Predictions of a model fitted to DFT for materials that may not exist (not simulated directly).

| crystal | functional | remark | W_sep [J m-2] |
|---|---|---|---|
| rock-salt NbN(100)/hexagonal Mg(0001) | ML-r²SCAN+rVV10 | this method failed a lab check | 1.3 |
| I4/mmm CsAuCl3(112) on Pm-3n W(100) | ML-r²SCAN+rVV10 | this method failed a lab check | 2.6 |
| cubic SrN2O6(100)/rhombohedral NaInSe2(11-20) | ML-r²SCAN+rVV10 | this method failed a lab check | 0.3 |
| cubic LaRh2(111)/trigonal La2O3(0001) | ML-r²SCAN+rVV10 | this method failed a lab check | 1.5 |
| rhombohedral NaInS2(10-14)/rhombohedral RbLaO2(0001) | ML-r²SCAN+rVV10 | this method failed a lab check | 0.2 |
| P-3m1 ZrS2(0001) on C2/c BiVO4(11-1), fit 2 | ML-r²SCAN+rVV10 | this method failed a lab check | 0.3 |
| hexagonal TaB2(0001)/B1 LiF(100) | ML-r²SCAN+rVV10 | this method failed a lab check | 0.4 |
| F-43m ZnTe(100) on P-1 HfZrO4(001) [baddeleyite (001)] | ML-r²SCAN+rVV10 | this method failed a lab check | 0.7 |